Estimates, from a fitted model

-- ML-estimated band gap of Dy$_{3}$Mg$_{0.4}$Hg$_{0.1}$SiS$_{7}$ is 2.28 electron-volts

-- ML-estimated ΔH_f of Mg$_{3}$P is -0.33 eV per atom

-- ML-estimated Debye temperature of CrO is 492 kelvin

-- ML-estimated band gap of CdAg2SnS4 is 1.94 electron-volts